Estimates, from a fitted model

# ML-estimated refractive index; ML-estimated thermal conductivity [W/(m K)]
KScS$_2$O$_6$: 1.63, 2.26
Sn$_{0.96}$Ge$_{0.04}$O: 2.69, 3.38
BaGe$_3$O$_7$: 1.76, 2.43
Yb$_2$S$_5$O$_{13}$: 1.65, 2.71
Ba4Tl2Zn2HgO10: 2.18, 1.32
Ba4As2Se (space group I-42d): 3.11, 0.67
Cs$_2$Ca$_2$S$_{2.96}$Cr$_{0.04}$O$_{12}$: 1.51, 1.37
CaH$_2$SO$_5$: 1.56, 1.90
monoclinic Br$_2$CaH$_2$O$_7$ (space group C2/c): 1.68, 1.27
ScCs$_3$Br$_6$: 1.71, 0.51
KMnBr3: 1.77, 0.82
HgCuClO: 2.24, 1.11
NaGdTe$_4$O$_{10}$: 2.00, 1.11
LiAlIr$_2$O$_6$: 1.78, 6.3
cubic Fe$_{2.7416}$Ba$_{0.2384}$O$_4$ (space group Fd$\bar{3}$m): 2.50, 5.4
YNaBa$_2$O$_4$: 1.90, 1.60
RuO$_{1.5}$S$_{0.5}$: 2.71, 12.0
Ca$_{0.23}$Cd$_{0.8}$Mn$_{0.84}$Mg$_{0.115}$Fe$_{0.015}$C$_2$O$_6$: 1.75, 2.92
Mg$_{0.056}$Hf$_{0.056}$Al$_{0.8436}$In$_{0.0444}$N: 2.17, 9.1
Mn$_{0.8}$Cd$_{0.2}$Te: 2.84, 2.02
Sc$_{1.98}$Sn$_{0.02}$O$_3$: 2.00, 13.1
Ag3MgSi2ClO6: 1.83, 0.87
cubic Ga$_2$Sr$_3$Ge$_3$O$_{12}$ (space group Ia$\bar{3}$d): 1.82, 4.45
CuV$_2$Na$_2$SrO$_8$: 1.90, 1.80
RuKS$_2$O$_8$: 1.73, 3.17
Nb$_{0.5}$Ta$_{0.5}$BO$_4$: 2.23, 13.6
Ag$_9$EuS$_3$I$_6$: 2.60, 0.281
Tl$_2$Gd$_2$SeS$_3$: 2.77, 0.96
CuTiB$_2$O$_6$: 2.05, 5.9
H$_4$PtBr$_3$N: 2.09, 1.56
BAsH$_4$N$_{0.92}$Cl$_{0.08}$O$_4$F: 1.56, 1.17
Cu2Se2WO10: 1.96, 2.13